Estimates from a network trained on simulations for known or invented materials (not calculations).

compound & theory & remark & eWF [eV] \\
\hline
crystalline Sc$_3$HfN$_4$/amorphous Al$_2$O$_3$ & ML-r²SCAN & a learned potential made the glass; this method failed a lab check & 3.3 \\
PbRe/amorphous Al$_2$O$_3$, with 7 O/nm² at the interface & ML-r²SCAN & a learned potential made the glass; this method failed a lab check & 4.8 \\
largely disordered Zr3Tc on amorphous HfO2 with 4.5 O/nm² between them & ML-r²SCAN & a learned potential made the glass; this method failed a lab check & 3.5 \\
Re$_3$Cr/amorphous HfO$_2$ & ML-r²SCAN & a learned potential made the glass; this method failed a lab check & 4.0 \\
Zn$_3$Al/amorphous HfO$_2$ & ML-r²SCAN & a learned potential made the glass; this method failed a lab check & 3.6 \\
Al$_3$Si/amorphous ZrO$_2$ & ML-r²SCAN & a learned potential made the glass; this method failed a lab check & 3.7 \\
crystalline Hf$_3$ZrC$_4$/amorphous Al$_2$O$_3$, with 4.5 O/nm² at the interface & ML-r²SCAN & a learned potential made the glass; this method failed a lab check & 3.7 \\
crystalline MoVN$_2$/amorphous HfSiO$_4$, with 2 O/nm² at the interface & ML-r²SCAN & a learned potential made the glass; this method failed a lab check & 4.9 \\
W3Al on amorphous SiO2 & ML-r²SCAN & a learned potential made the glass; this method failed a lab check & 4.1 \\
crystalline Ta$_3$HfC$_4$/amorphous HfSiO$_4$, with 7 O/nm² at the interface & ML-r²SCAN & a learned potential made the glass; this method failed a lab check & 4.2 \\
crystalline Ru3Ag on amorphous HfO2 & ML-r²SCAN & a learned potential made the glass; this method failed a lab check & 4.5 \\
Sb3Al on amorphous Al2O3 with 2 O/nm² between them & ML-r²SCAN & a learned potential made the glass; this method failed a lab check & 4.3 \\
crystalline AlTc/amorphous Al$_2$O$_3$, with 7 O/nm² at the interface & ML-r²SCAN & a learned potential made the glass; this method failed a lab check & 4.7 \\
Os$_3$Mg/amorphous SiO$_2$ & ML-r²SCAN & a learned potential made the glass; this method failed a lab check & 3.5 \\
Ti$_3$Y/amorphous HfO$_2$ & ML-r²SCAN & a learned potential made the glass; this method failed a lab check & 3.3 \\
Ba$_3$Y/amorphous Al$_2$O$_3$ & ML-r²SCAN & a learned potential made the glass; this method failed a lab check & 3.3 \\
crystalline Zr3WC4 on amorphous HfO2 with 7 O/nm² between them & ML-r²SCAN & a learned potential made the glass; this method failed a lab check & 3.9 \\
Bi3Ru on amorphous SiO2 & ML-r²SCAN & a learned potential made the glass; this method failed a lab check & 4.0 \\
Pt$_3$Ta/amorphous HfSiO$_4$ & ML-r²SCAN & a learned potential made the glass; this method failed a lab check & 4.9 \\
Sn$_3$Re/amorphous Al$_2$O$_3$ & ML-r²SCAN & a learned potential made the glass; this method failed a lab check & 4.3 \\
crystalline Ni$_3$Ru/amorphous SiO$_2$ & ML-r²SCAN & a learned potential made the glass; this method failed a lab check & 4.7 \\
Ca3Tl on amorphous Al2O3 & ML-r²SCAN & a learned potential made the glass; this method failed a lab check & 3.2 \\
MgPt/amorphous Al$_2$O$_3$ & ML-r²SCAN & a learned potential made the glass; this method failed a lab check & 3.8 \\
InTa/amorphous SiO$_2$ & ML-r²SCAN & a learned potential made the glass; this method failed a lab check & 4.2 \\